Rough figures, taken from calculations and perturbed at random

Formula & System & Method & Remark & E$_{bind}$ (positive if bound) for (Hf$_{Si}$-Hf$_{Si}$)$^{3-}$ from Hf$_{Si}^{2-}$ + Hf$_{Si}^{-}$ [eV] \\
\hline
beta-trisilicon tetranitride & substitutional Hf impurity at the Si site adjacent to a substitutional Hf impurity at the Si site & approximate hybrid DFT (HSE06) & some electrons of Hf_Si–Hf_Si(-3) may be the host's own; some electrons of Hf_Si(-2) may be the host's own & -0.27 \\